# ML estimates

[ML-DFT-HSE06] ZnSnAsP (I212121), Mn on Zn's site (remark: further charges may be stable): (+/0) charge transition level above the VBM = 0.01 eV
[ML-DFT-r2SCAN] GaKPdAu (Pmmm), neutral missing Au atom, Au-rich: defect formation enthalpy ΔH_f = 1.06 eV
[ML-r2SCAN+rVV10] HfTl4S11 (P-3m1), (0001) surface: specific surface energy = 0.21 J m-2
[ML-DFT-r2SCAN] hydrogen in palladium at 600 K: free energy change per solute atom on segregation from the bulk to grain boundaries = -0.12 eV
[ML-r2SCAN+rVV10] GaS(0001) covered by LaZn(111) (remark: this method failed a lab check): work of separation per unit area = 1.31 J m-2
[ML-r2SCAN with HSE06 band edges] EuSi2 on InAlP2(110) (remark: this method failed a lab check): Schottky barrier height for electrons = 1.04 eV
[ML-r2SCAN+rVV10 with HSE06 band edges] monolayer phosphorene on Ir(111) (remark: this method failed a lab check): Schottky barrier height for electrons = 0.39 eV
[ML-r2SCAN+rVV10 with HSE06 band edges] Co(0001)/Sc2O3(110) (bixbyite type) stack: Schottky barrier height for electrons = 2.24 eV